Predictions of a model fitted to DFT for materials that may not exist (not simulated directly):

Calculations on IrHfSe$_4$ (space group C2/m) with ML-r2SCAN+rVV10 yield an elastic constant (C66) of 12.7 GPa.

With ML-DFT (r2SCAN), we obtain for Sc$_3$Y$_2$ (space group Immm) an elastic constant (C66) of 31.4 GPa.

Calculations on SnPd$_3$Y$_4$ (space group Pmm2) with ML-DFT (r2SCAN) yield an elastic constant (C66) of 42.8 GPa.

Calculations on Co6Sb (space group P4/mmm) with ML-DFT (r2SCAN) yield an elastic constant (C66) of 55.6 GPa.

Calculations on La2W2O5 (space group P4/mmm) with ML-DFT (r2SCAN) yield an elastic constant (C66) of 102.5 GPa.

Calculations on Zn$_3$Ni$_4$Fe (space group P4/mmm) with ML-DFT (r2SCAN) yield an elastic constant (C66) of 62.8 GPa.

Calculations on AlY$_5$As$_4$ (space group I4/m) with ML-DFT (r2SCAN) yield an elastic constant (C66) of 51.4 GPa.

Calculations on Ca$_3$Al$_3$Re$_9$Si$_4$Au$_4$ (space group I4/mmm) with ML-DFT (r2SCAN) yield an elastic constant (C66) of 89.6 GPa.

Calculations on In$_5$Sc$_3$Se$_{12}$ (space group P2$_1$/m) with ML-DFT (r2SCAN) yield an elastic constant (C66) of 19.0 GPa.

Calculations on La$_4$AsSe$_2$S (space group P2/m) with ML-r2SCAN+rVV10 yield an elastic constant (C66) of 42.5 GPa.

Calculations on AlBa$_2$Si (space group Amm2) with ML-DFT (r2SCAN) yield an elastic constant (C66) of 29.2 GPa.

With ML-DFT (r2SCAN), we obtain for InSi$_3$N$_5$ (space group P2$_1$2$_1$2$_1$) an elastic constant (C66) of 119.1 GPa.

Calculations on CuKAsO$_4$ (space group Cmce) with ML-DFT (r2SCAN) yield an elastic constant (C66) of 15.9 GPa.

With ML-DFT (r2SCAN), we obtain for Cu$_5$Y$_4$La (space group P4/mmm) an elastic constant (C66) of 34.0 GPa.

With ML-DFT (r2SCAN), we obtain for InNi$_5$Si (space group P4/mmm) an elastic constant (C66) of 95.7 GPa.

With ML-DFT (r2SCAN), we obtain for Sn$_4$Pd$_2$Ni (space group C2/m) an elastic constant (C66) of 52.6 GPa.